Estimated by a model fitted to DFT

| Crystal | Space group | Case | Functional | Remark | Result |
|---|---|---|---|---|---|
| 4H-SiC | P63mc, No. 186 | (Be_C + Br_C) complex | surrogate HSE06 | shallow levels aren't counted | transition level above valence band (0/-1) 2.56 eV |
| m-HfO2 | - | (Lu_Hf + Mn_i) complex | ML-estimated HSE06 | shallow levels aren't counted | transition level above valence band (0/-1) 3.69 eV |
| alpha-quartz SiO2 | P3221, No. 154 | (Sb_Si + Cu_i) complex | estimated HSE06 | shallow levels aren't counted | transition level above valence band (0/-2) 6.75 eV |